Properties predicted by machine learning for materials that may not exist:

When a β-Al0.5In0.25Ga1.25O3/β-AlIn0.5Ga0.5O3 heterostructure on a (010) β-Al1.25Ga0.75O3 substrate is calculated with an ML model of a dielectric-dependent hybrid+SOC (remark: this method failed a lab check), the valence band offset (β-Al0.5In0.25Ga1.25O3 relative to β-AlIn0.5Ga0.5O3) is 0.1 eV.